Surrogate-model predictions

[ML-HSE06] zinc monoxide (ZnO), N–F defect pair (N_i–F_O): complex binding energy (positive if bound) for Fermi energy at the conduction band edge = 1.16 eV
[ML-estimated HSE06] monoclinic gallium sesquioxide, Mg–B defect pair (Mg_Ga–B_Ga): complex binding energy (positive if bound) for Fermi energy at the conduction band edge = 0.16 eV